Values estimated by a neural network for materials that may not exist.

A neutral vacancy on the oxygen sublattice in Y2P4O13 (C222_1) (O-rich) was studied in ML-r2SCAN+U, where its formation energy equals 4.14 eV. Within ML-r2SCAN, a neutral vacancy on the oxygen sublattice in dicalcium silicate (I4/mmm) (O-rich) is found to have a formation energy of 6.60 eV. A neutral vacancy on the sulfur sublattice in C2H5NaN3O4PS (P-1) (S-rich) was studied in ML-r2SCAN+rVV10, where its formation energy equals 1.45 eV. A neutral vacancy on the oxygen sublattice in NbV2O6 (Pca2_1) (O-rich) was studied in ML-r2SCAN+U, where its formation energy equals 4.53 eV. Within ML-r2SCAN, a neutral vacancy on the nitrogen sublattice in MnCrN2 (P4/mmm) (N-rich) is found to have a formation energy of 1.03 eV. A neutral V vacancy in VCoNiGa (I-4m2) (V-rich) was studied in ML-r2SCAN, where its formation energy equals 1.43 eV. Within ML-r2SCAN+rVV10, a neutral vacancy on the boron sublattice in Tm13In7Si3B (R-3m) (B-rich) is found to have a formation energy of 0.81 eV. A neutral vacancy on the scandium sublattice in ScMgGe (P-62m) (Sc-rich) was studied in ML-r2SCAN, where its formation energy equals 2.08 eV. Within ML-r2SCAN, a neutral vacancy on the aluminum sublattice in Ti2Au3Al (P2/m) (Al-rich) is found to have a formation energy of 1.63 eV. A neutral vacancy on the oxygen sublattice in niobium oxide arsenate (P-1) (O-rich) was studied in ML-r2SCAN, where its formation energy equals 2.21 eV. A neutral vacancy on the antimony sublattice in scandium antimonide (Fm-3m) (Sb-rich) was studied in ML-r2SCAN, where its formation energy equals 3.25 eV. A neutral vacancy on the gold sublattice in SrCa2Au3 (Cmmm) (Au-rich) was studied in ML-r2SCAN, where its formation energy equals 1.28 eV. A neutral vacancy on the oxygen sublattice in C14H12O2 (P-1) (O-rich) was studied in ML-r2SCAN+rVV10, where its formation energy equals 3.23 eV. Within ML-r2SCAN, a neutral vacancy on the nickel sublattice in TaCoNi6 (P4/mmm) (Ni-rich) is found to have a formation energy of 1.68 eV. Within ML-HSE06, a neutral vacancy on the zinc sublattice in Hf3SiZn8 (I-42m) (Zn-rich) is found to have a formation energy of 1.06 eV. Within ML-r2SCAN, a neutral vacancy on the antimony sublattice in Ca3CrSb3 (P6_3/m) (Sb-rich) is found to have a formation energy of 2.40 eV.